Estimated by a model fitted to DFT

HfO2, N(i), q = -3, monoclinic by ML-estimated r2SCAN → long-range migration barrier 2.32 eV
TiO2, As substituting O and migrating via a O vacancy carrying total charge +1, rutile by ML-HSE06 → migration energy 1.89 eV
ZrO2 in P21/c, Zn migration by the interstitial mechanism, monoclinic, charge +2 by ML-r2SCAN → migration barrier 2.22 eV
3C-SiC, substitutional Ni on the C sublattice diffusing with a C vacancy, q = +2 by ML-predicted HSE06 → migration enthalpy 5.9 eV
LiTaO3, interstitial La in the +3 charge state, rhombohedral by estimated r2SCAN → long-range migration barrier 2.78 eV
ZnTe in F-43m, C_Te–V_Te complex carrying total charge -2, zinc-blende by estimated HSE06 → migration enthalpy 2.24 eV
AlN, Ta_Al + V_Al complex [-2], wurtzite by surrogate HSE06 → migration energy 2.77 eV
Si, substitutional Cr on the Si sublattice diffusing with a Si vacancy, q = -1, diamond-cubic by ML-r2SCAN → migration barrier 1.42 eV
WS2 in P63/mmc, +3 state of interstitial La atoms, bulk 2H by estimated r2SCAN → kinetic barrier to long-range diffusion 1.52 eV
BAs in F-43m, interstitial Se atom [0], zinc-blende by ML-predicted HSE06 → migration barrier 1.7 eV
ZnO in P63mc, interstitial Mn atom, q = 0, wurtzite by surrogate r2SCAN → long-range migration barrier 0.59 eV
InP in F-43m, I migration by the interstitial mechanism, zinc-blende, charge -1 by estimated r2SCAN → hopping barrier for long-range diffusion 0.93 eV